Wherever a method is named below, the value is a machine-learned estimate of what it would give, not a calculation or measurement. Some random noise has been added.

The ML-predicted r2SCAN+rVV10 prediction for the relaxed interfacial work of separation of Pt(111)/Pt-ended delafossite-type PtCoO2(0001) with 0.86 ML of S between film and substrate (remark: this method has passed no lab check, and failed one on pairs that react) is about 1.61 J/m².
The segregation energy per dopant atom obtained with ML-predicted r2SCAN for an extra Au atom between lattice sites at an interface site in the Ir2Si/Ge(001) stack (remark: an idealized interface) is -2.6 eV.
The interfacial segregation energy (energy at the preferred interface site, taking the semiconductor interior as zero) obtained with ML-predicted r2SCAN for the Co_i defect located at the SiGe(001)/amorphous La0.6Sc0.4O1.5 boundary (remark: an idealized interface; a learned potential made the glass) is -1.3 eV.
Question: For Cu3Au(111) deposited over 11.7 atoms/nm² of B on C49-type TiSi2(111) (remark: this method has passed no lab check, and failed one on pairs that react), what is the relaxed work of separation in ML-predicted r2SCAN+rVV10? Answer: 2.1 J/m2.
The table lists the ML-predicted r2SCAN+rVV10 work of separation after relaxation for the Rh(111)/delafossite-type PtCoO2(11-20) interface after the addition of 12.1 H atoms per square nanometre (remark: this method has passed no lab check, and failed one on pairs that react) as 2.0 J/m².
The ML-predicted r2SCAN+rVV10 prediction for the relaxed separation work of the Os(0001)/Nb2O5(111) (B-type pentoxide structure) interface after the addition of 7.9 B atoms per square nanometre (remark: this method failed a lab check: a work of adhesion's change between two substrates) is 2.39 J/m².
The ML-predicted HSE06 functional places the binding energy (drop in energy from two distant neutral defects to one neutral pair) for a single W vacancy adjacent to As substituting for W in monolayer WSe2 at 1.1 eV.
For reference, the ML-predicted r2SCAN dopant segregation energy (positive if the dopant prefers the semiconductor interior to every interface site) for substitutional Ga on the Ge site placed at the amorphous Ga2O3-on-Ge(001) interface (remark: an idealized interface; a learned potential made the glass) is about -0.3 eV.
The complex binding energy (sum of the two neutral formation energies minus that of the neutral pair) that ML-predicted HSE06 assigns to interstitial Zr and the Cd-on-Ge substitution in adjacent positions in the SiGe lattice is 2.1 eV.
The predicted defect-defect binding energy for a defect pair in monolayer WS2 with Mn occupying one W site next to Sn substituting for W (remark: all defects neutral), using ML-predicted HSE06, is about 1.29 eV.
Next is the 1NN complex of an interstitial Cr atom with one In atom in place of a host Sr atom in tetragonal SrTiO3, where ML-predicted HSE06 puts the complex binding energy (sum of the two neutral formation energies minus that of the neutral pair) at 2.78 eV.
Q: What is the ML-predicted HSE06 defect-pair binding energy (all species neutral, positive for attraction) for zinc-blende CdTe containing the Cu_i defect and the Cr_i defect as nearest neighbours? A: 0.87 eV.
Property: segregation energy per dopant atom; system: an extra S atom between lattice sites sitting between the amorphous Y0.8Al0.2O1.5 film and the Si(001) surface (remark: an idealized interface; a learned potential made the glass); ML-predicted r2SCAN value: -3.1 eV.
When substitutional Sb at the SiGe(001) face beneath a layer of Pt (remark: an idealized interface) is treated with ML-predicted r2SCAN, the solute segregation energy (energy with the dopant at its preferred interface site less that with it in the semiconductor) is about -1.4 eV.
What does ML-predicted HSE06 give for the defect-pair binding energy (all species neutral, positive for attraction) of Se on the O sublattice adjacent to substitutional Mo on the La site in La2O3 (P-3m1)? 0.4 eV.
For an interstitial Ta atom as a nearest neighbour of the Sb monovacancy in zinc-blende GaSb, the ML-predicted HSE06 pair binding energy (energy of the isolated neutral defects minus that of the neutral pair) is 2.31 eV.
The ML-predicted HSE06 number for the binding energy (separated minus paired, all defects neutral) of the nearest-neighbour configuration of a vacancy on the O sublattice and the N-on-O substitution in Y2O3 is about 3.5 eV.
